ML-r²SCAN gives tetragonal BaRhSnGe$_2$ in I4mm an estimated band gap of 0.00 eV.